- KNa2(OH)3 (P2_1/m, monoclinic): ML-r²SCAN+rVV10 elastic modulus c13 20 GPa
- C18H18In4NiO6 (P-1, triclinic): ML-r²SCAN+rVV10 elastic modulus c13 15 GPa
- Sc4SnSeS2 (P2/m, monoclinic): ML-r²SCAN elastic modulus c13 60 GPa
- Sc5HfRu4 (P4/mmm): ML-r²SCAN elastic modulus c13 74 GPa
- Ba7Zn14InGa7P10 (Cm): ML-r²SCAN elastic modulus c13 33 GPa
- Ca2IrZrAl (Imm2, orthorhombic): ML-r²SCAN elastic modulus c13 45 GPa
- Ca4AuMoN2 (Amm2): ML-r²SCAN elastic modulus c13 34 GPa
- K3Au2 (P4_2/mnm, tetragonal): ML-r²SCAN elastic modulus c13 11 GPa
- YIn6 (P4/nbm, tetragonal): ML-r²SCAN elastic modulus c13 35 GPa
- Ca2ScYAs4 (P2/m, monoclinic): ML-r²SCAN elastic modulus c13 46 GPa
- Y2Mg3Ag2 (C2/m, monoclinic): ML-r²SCAN elastic modulus c13 40 GPa
- Ga2Ti2O7 (C2/c, monoclinic): ML-r²SCAN elastic modulus c13 93 GPa
- Zr4CdO2 (Cmcm, orthorhombic): ML-r²SCAN elastic modulus c13 108 GPa
- Be3Fe3NbSi2O14 (P321, trigonal): ML-r²SCAN+U elastic modulus c13 109 GPa
- VRh2Co (Ama2, orthorhombic): ML-r²SCAN elastic modulus c13 149 GPa
- Co2Fe3Zn (P4/mmm, tetragonal): ML-r²SCAN elastic modulus c13 137 GPa
- Ti3O4(SO4)2 (Cccm, orthorhombic): ML-r²SCAN+U elastic modulus c13 67 GPa
- Ca2PdAg (Amm2, orthorhombic): ML-r²SCAN elastic modulus c13 32 GPa
- Nd4Ag2Bi6Te4As (P1): ML-r²SCAN+rVV10 elastic modulus c13 39 GPa
- CaZrFeHg2 (I-4m2): ML-r²SCAN elastic modulus c13 58 GPa
- Ac3MnAlSe7 (P6_3, hexagonal): ML-r²SCAN elastic modulus c13 41 GPa
- Zr6GeSb2 (P-62m, hexagonal): ML-r²SCAN elastic modulus c13 80 GPa
- ZrZn5 (Pnna, orthorhombic): ML-r²SCAN elastic modulus c13 70 GPa
- ZrIrSi (Pnma, orthorhombic): ML-r²SCAN elastic modulus c13 133 GPa
- Pd2Ni3B (R-3m): ML-r²SCAN elastic modulus c13 155 GPa
- La2Co3CuGe4 (P-4m2, tetragonal): ML-r²SCAN elastic modulus c13 76 GPa
- Ti6ScSb2 (P-62m, hexagonal): ML-r²SCAN elastic modulus c13 80 GPa
- Cr4ZnO2 (Cmcm): ML-r²SCAN elastic modulus c13 80 GPa
- Fe7Ni7Ag11Sn7WO40 (P1): ML-r²SCAN+U elastic modulus c13 116 GPa
- KZr2Cu2HgPt4 (C2, monoclinic): ML-r²SCAN elastic modulus c13 52 GPa
- Ta2AlNi6 (P6_3/m, hexagonal): ML-r²SCAN elastic modulus c13 155 GPa
- ZnInF5 (C2/c, monoclinic): ML-r²SCAN elastic modulus c13 70 GPa